Machine-learning estimates, not calculations

an orthorhombic ZrPtGe(100)/orthorhombic CoB(210) junction was studied in ML-predicted r2SCAN+rVV10, where its work of separation per unit area equals 4.18 J/m^2.

Be(0001) on YF3(001) was studied in ML-predicted r2SCAN+rVV10 (remark: this method failed a lab check: a work of adhesion's change between two substrates), where its interface separation energy equals 0.53 J/m^2.

a cubic Cu3Au(100)/orthorhombic Ba2ZnBi2(010) junction was studied in ML-predicted r2SCAN+rVV10 (remark: this method failed a lab check: work of separation), where its work of separation per unit area equals 1.41 J/m^2.

Within ML-predicted r2SCAN+rVV10, Cmcm ZrSi2(021) on R-3m RbLuO2(10-14) (remark: this method failed a lab check: work of separation) is found to have a work of separation per unit area of 0.67 J/m^2.

a tetragonal Sn(110)/hexagonal MoSe2(0001) junction was studied in ML-predicted r2SCAN+rVV10 (remark: this method failed a lab check: work of separation), where its work of separation per unit area equals 0.4 J/m^2.

Within ML-predicted r2SCAN+rVV10, a bcc Cr(110)/hexagonal Mg(10-11) junction is found to have a work of separation per unit area of 2.58 J/m^2.

Within ML-predicted r2SCAN+rVV10, Pd(001) on Pd2Si(10−11) (remark: this method has passed no lab check, and failed one on pairs that react) is found to have an interface separation energy of 3.49 J/m^2.

R3m GeTe(11-20) on Immm RbO(001) was studied in ML-predicted r2SCAN+rVV10, where its work of separation per unit area equals 0.33 J/m^2.

Within ML-predicted r2SCAN+rVV10, I4/mmm OsAl2(001) on Pnma GaO2H(100) is found to have a work of separation per unit area of 1.8 J/m^2.

Within ML-predicted r2SCAN+rVV10, Pm-3m Pd3Sn(100) on R-3m Sr3V2O8(01-12) (remark: this method failed a lab check: work of separation) is found to have a work of separation per unit area of 0.86 J/m^2.

P6/mmm ThNi2(10-10) on P63/mmc Co(10-11) was studied in ML-predicted r2SCAN+rVV10, where its work of separation per unit area equals 3.82 J/m^2.

CuZn(110) on 4H-type SiC(10−10) was studied in ML-predicted r2SCAN+rVV10 (remark: this method failed its lab check), where its interface separation energy equals 2.6 J/m^2.

Pm-3m TbMg(111) on P63/mmc Mg(10-10) was studied in ML-predicted r2SCAN+rVV10, where its work of separation per unit area equals 1.65 J/m^2.

Within ML-predicted r2SCAN+rVV10, a L12 CuAu3(110)/tetragonal InGaAs2(100) [zincblende (110)] junction (remark: this method failed a lab check: work of separation) is found to have a work of separation per unit area of 1.7 J/m^2.

Within ML-predicted r2SCAN+rVV10, R-3m Pt2Te3(0001) on Pm-3m LaMg(100) is found to have a work of separation per unit area of 1.85 J/m^2.

a cubic La(111)/tetragonal SnO2(110) junction was studied in ML-predicted r2SCAN+rVV10 (remark: this method failed a lab check: work of separation), where its work of separation per unit area equals 3.26 J/m^2.

a cubic Mo3Ge(100)/trigonal NiTe2(0001) junction was studied in ML-predicted r2SCAN+rVV10, where its work of separation per unit area equals 2.48 J/m^2.

a trigonal SiTe2(0001)/fcc Au(111) junction was studied in ML-predicted r2SCAN+rVV10, where its work of separation per unit area equals 1.04 J/m^2.

a fluorite-type NiSi2(110)/fluorite-type PtIn2(110) junction was studied in ML-predicted r2SCAN+rVV10, where its work of separation per unit area equals 1.93 J/m^2.

an orthorhombic CaTi2O4(001)/ferroelectric orthorhombic ZrO2(110) junction was studied in ML-predicted r2SCAN+rVV10 (remark: this method failed a lab check: work of separation), where its work of separation per unit area equals 1.92 J/m^2.

Within ML-predicted r2SCAN+rVV10, a tetragonal ZnP2(001)/cubic Ar(100) junction is found to have a work of separation per unit area of 0.14 J/m^2.

Within ML-predicted r2SCAN+rVV10, I4/m Ti4O5(100) on I-42d AgInTe2(001) (remark: this method failed a lab check: work of separation) is found to have a work of separation per unit area of 1.74 J/m^2.

Within ML-predicted r2SCAN+rVV10, a hexagonal Ho(10-10)/hexagonal Cr2AlC(0001) junction is found to have a work of separation per unit area of 3.68 J/m^2.

Within ML-predicted r2SCAN+rVV10, a hexagonal Tc(10-10)/L12 VRh3(100) junction is found to have a work of separation per unit area of 5.57 J/m^2.